# Estimates from a network trained on simulations for known or invented materials (not calculations)

When Ba4As2O (I-42d) is calculated with ML-r2SCANh, the estimated band gap is 1.81 eV.
When a-Si-Al-B-O-N (cation ratio Si:Al:B = 65:25:10, N/(N+O) = 0.14) is calculated with ML-r2SCAN with HSE06's shift (remark: a learned potential made the glass; this method failed a lab check), the estimated Tauc gap is 6.10 eV.